Approximate values from a learned model for known or invented materials (not simulated directly)

ML-DD-RSH-CAM run on barium trisulfide (BaS₃) (P4̄2₁m), arsenic-for-sulfur substitution (remark: further charges may be stable) finished: transition level above valence band (+1/0) = 0.69 eV
ML-r²SCAN with HSE06 band edges run on triclinic magnesium pyroborate, chlorine-for-oxygen substitution (remark: further charges may be stable) finished: transition level above valence band (+1/0) = 4.77 eV
ML-r²SCAN with HSE06 band edges run on cobalt zirconium oxide Co₂Zr₂O₇ (C2/m), zirconium vacancy (remark: further charges may be stable) finished: transition level above valence band (+1/0) = 1.33 eV
ML-r²SCAN with HSE06 band edges run on La₃YTaV₃O₁₆ (C2/c), oxygen self-interstitial (remark: further charges may be stable) finished: transition level above valence band (+1/0) = 1.22 eV
ML-DD-RSH-CAM run on BeGeN2 (I-42d), N vacancy (remark: further charges may be stable) finished: transition level above valence band (+1/0) = 3.74 eV
ML-r²SCAN+rVV10 with HSE06 band edges run on chalcopyrite-ordered InGaAs₂, silicon-for-gallium substitution (remark: further charges may be stable) finished: transition level above valence band (+1/0) = 0.84 eV
ML-r²SCAN with HSE06 band edges run on barium copper sulfur fluoride (BaCuSF) (P4/nmm), erbium-for-copper substitution (remark: further charges may be stable; 4f levels left out) finished: transition level above valence band (+1/0) = 1.97 eV
ML-r²SCAN with HSE06 band edges run on indium titanium telluride In₂TiTe₅ (Pnma), titanium vacancy (remark: further charges may be stable) finished: transition level above valence band (+1/0) = 0.16 eV
ML-hybrid DFT (HSE06) run on gadolinium indium oxide GdIn₃O₆ (P2₁/c), tin-for-indium substitution (remark: further charges may be stable) finished: transition level above valence band (+1/0) = 3.34 eV
ML-r²SCAN with HSE06 band edges run on Sc₂(SeO₃)₂(SeO₄) (P2₁/c), chlorine-for-oxygen substitution (remark: further charges may be stable) finished: transition level above valence band (+1/0) = 2.65 eV
ML-r²SCAN with HSE06 band edges run on RbNa₂YSi₆O₁₅ (Imma), sodium-on-rubidium antisite (remark: further charges may be stable) finished: transition level above valence band (+1/0) = 1.17 eV
ML-hybrid DFT (HSE06) run on Ca₄PoSe₃ (R3̄m), fluorine-for-polonium substitution (remark: further charges may be stable) finished: transition level above valence band (+1/0) = 1.73 eV